Estimated by a model fitted to DFT

According to ML-predicted HSE06, the B_Zn substitutional defect and one Be atom in an interstitial position side by side in InGaZnO4 (space group P2/m) (an ordered alloy) has a binding energy of the neutral pair of 0.09 eV.
According to surrogate HSE06, a nearest-neighbor pair of a H_i interstitial and a Ba_Zr substitution in monoclinic ZrO2 (space group P21/c) has an energy lowering upon pairing, Ba_Zr(+1) + H_i(+1) → Ba_Zr–H_i(+2) of 0.25 eV.
According to ML-estimated r2SCAN, the As interstitial, q = +5 in hexagonal La2O3 has a kinetic barrier to long-range diffusion of 2.07 eV.
According to ML-HSE06, N substituting for O beside an In_Al substitution in α-Al2O3 (remark: shallow levels aren't counted) has a transition level below conduction band (+1/0) of 6.69 eV.
At the ML-estimated HSE06 level, the nearest-neighbour configuration of one Fe atom in an interstitial position and one Ti atom in place of a host Hf atom in monoclinic HfO2 shows a binding energy (positive if they attract) (Ti_Hf(-1) + Fe_i(0) → Ti_Hf–Fe_i(-1)) of 0.41 eV.
According to surrogate HSE06, Nb replacing a Ge atom beside substitutional I on the O sublattice in rutile GeO2 (remark: shallow levels aren't counted) has a ε(+2/0) − E_V of 3.72 eV.
According to ML-estimated r2SCAN, Ga_i [0] in Ge (space group Fd-3m) (diamond-cubic) has an energy barrier for diffusion (excluding formation) of 0.91 eV.
At the estimated HSE06 level, the In_Ga-Be_i pair in monoclinic Ga2O3 (remark: shallow levels aren't counted) shows a transition level for +2/0 relative to the VBM of 3.99 eV.
At the estimated HSE06 level, a C_O substitution next to a Li_i interstitial in bixbyite Y2O3 shows a fixed-charge binding energy for C_O(+2) + Li_i(+1) → C_O–Li_i(+3) of -0.24 eV.
According to surrogate HSE06, the 1NN complex of Mg on the C sublattice with the In-on-C substitution in 4H-SiC (remark: shallow levels aren't counted) has a +3/+2 charge-state transition energy above the VBM of 0.19 eV.
According to ML-predicted HSE06, vacancy-mediated Sn_Cd (V_Cd partner) [0] in zinc-blende CdTe has a migration barrier of 1.47 eV.
At the ML-estimated HSE06 level, an extra, interstitial N atom beside a Mn atom at an interstitial site in hexagonal GaN shows a neutral complex dissociation energy of 1.76 eV.